Neural-network predictions for possibly hypothetical materials (not calculations)

| Formula | Space group | Method | Remark | Result |
|---|---|---|---|---|
| monoclinic Fe4ZrHf2As4 | #6 | ML-r2SCAN | - | energy of formation -0.59 eV per atom |
| film of GdSi2 on F-terminated diamond (111) | - | ML-r2SCAN with HSE06 band edges | this method failed a lab check; 4f levels left out | electron barrier 0.54 eV |